Surrogate-model predictions

## P4/mmm CoPt(001) on P42/mnm V8N(110)
ML-r²SCAN+rVV10 results
work of separation: 5.15 J m⁻²

## Pm-3m Ni3Si(110) on Fm-3m Au(110)
ML-r²SCAN+rVV10 results
work of separation: 3.45 J m⁻²

## tetragonal Pd4Se(001) grown on cubic CaO(100)
ML-r²SCAN+rVV10 results
remark: this method failed a lab check: work of separation
work of separation: 1.31 J m⁻²

## Fm-3m K2Te(111) on Pca21 Bi2MoO6(120)
ML-r²SCAN+rVV10 results
work of separation: 0.63 J m⁻²

## fcc Rh(100) grown on cubic CaF2(111)
ML-r²SCAN+rVV10 results
remark: this method failed a lab check: work of separation
work of separation: 0.54 J m⁻²

## orthorhombic Nb3B4(101) grown on B20 PdGa(110)
ML-r²SCAN+rVV10 results
work of separation: 3.37 J m⁻²

## cubic LaZn(110) grown on cubic LuRh2(100)
ML-r²SCAN+rVV10 results
work of separation: 3.26 J m⁻²

## chalcopyrite AgAlTe2(110) grown on trigonal GeO2(10-11)
ML-r²SCAN+rVV10 results
work of separation: 1.17 J m⁻²